Surrogate-model predictions for known or invented materials:

Compound, Symmetry, Functional, Result
MoSn16Ge15Si31As(111), P1, ML-r2SCAN meta-GGA, surface energy per unit area 1.04 J/m2
SrPr2I6O20, P2_1/c, ML-r2SCAN meta-GGA, hole eff. mass 7.5 m_0